# Machine-learning estimates for possibly hypothetical materials (not calculations)

Q: What does ML-r²SCAN+rVV10 give for amorphous Te68Se21Ti11 (remark: a learned potential made the glass)?
A: The Young's modulus E is 20.5 GPa.

Q: What does ML-r²SCAN+rVV10 give for amorphous HfO2-SiO2-Al2O3-ZrO2 (18.8 mol% SiO2, 4.2 mol% Al2O3 and 4.2 mol% ZrO2, balance HfO2) (remark: a learned potential made the glass)?
A: The Young's modulus E is 132 GPa.

Q: What does ML-r²SCAN+rVV10 give for amorphous SiO2-P2O5-La2O3 (18.4 mol% P2O5 and 17.7 mol% La2O3, balance SiO2) (remark: a learned potential made the glass)?
A: The Young's modulus E is 60 GPa.

Task: estimate the ML-r²SCAN+rVV10 result for amorphous Ga2O3/ZrO2-doped SnO2 (13.6 mol% Ga2O3 and 10.2 mol% ZrO2) (remark: a learned potential made the glass).
Answer: Young's modulus E 131 GPa

Q: What does ML-r²SCAN+rVV10 give for a-LaYON (36 at.% La, 6.9 at.% Y, 42.9 at.% O and 14.3 at.% N) (remark: a learned potential made the glass)?
A: The Young's modulus E is 73 GPa.

Q: What does ML-r²SCAN+rVV10 give for amorphous Si72N22H4O2 (mass density 1.671 g cm⁻³) (remark: a learned potential made the glass)?
A: The Young's modulus E is 59 GPa.

Q: What does ML-r²SCAN+rVV10 give for amorphous Al2O3-B2O3-GeO2-TiO2 (26.7 mol% GeO2, 19.2 mol% B2O3 and 6.7 mol% TiO2, balance Al2O3) (remark: a learned potential made the glass)?
A: The Young's modulus E is 111 GPa.

Q: What does ML-r²SCAN+rVV10 give for amorphous Ta70Hf30 oxide (remark: a learned potential made the glass)?
A: The Young's modulus E is 104 GPa.